All values below are estimates from a machine-learned model of what the named method would give, not calculations or measurements. Some random noise has been added.

The ML-HSE06 value of the defect-pair binding energy for F on the C sublattice in the first coordination shell of La occupying one Si site in SiC (F-43m) (remark: all defects neutral) is 3.8 eV.
Density functional theory with ML-r2SCAN puts the bulk-to-interface segregation energy for Sr5Si3 on SiGe(001) with the Na interstitial at the interface (remark: an idealized interface) at -0.7 eV.
The short answer is that the ML-HSE06 pair binding energy (energy of the isolated neutral defects minus that of the neutral pair) for the 1NN complex of Se on a host lattice site with the Cr-on-Si substitution in Si is 2.54 eV.
For the impurity-modified work of separation of M′-fergusonite-type YTaO4(-111) covered first with F at a coverage of 0.94 ML and then with Cd(0001) (remark: not checked against measurements), ML-r2SCAN yields 0.9 J/m2.
Estimated trap binding energy (last interstitial only, all species neutral, positive if trapped) for the defect in silicon made by adding W at an interstitial site to a vacancy decorated with one N on adjacent substitutional sites (ML-HSE06): 3.3 eV.
ML-r2SCAN segregation energy (negative when the best interface site is more stable than a site inside the semiconductor) for the Yb/Si(001) interface with Bi at a site normally held by Si (remark: an idealized interface): -1.3 eV.
The table lists the ML-r2SCAN dopant segregation energy for a single S atom replacing Si at the CuTe/Si(001) interface (remark: an idealized interface) as -1.3 eV.
Within the ML-HSE06 approximation, the pair stabilization energy (energy saved by combining two neutral defects into a neutral complex) for an added Ta atom on top of the layer adjacent to the Sr_Mo substitutional defect in monolayer MoS2 takes the value about 6.38 eV.
Based on ML-HSE06, the trap binding energy (last interstitial only, all species neutral, positive if trapped) for an interstitial Co atom added to the As4V complex in Si is estimated at about 2.25 eV.
Based on ML-r2SCAN, the work of separation after relaxation for the Cr(110)/ZrO2(111) (baddeleyite structure) interface with 1.0e15 atoms/cm² of H (remark: not checked against measurements) is estimated at 1.1 J/m².
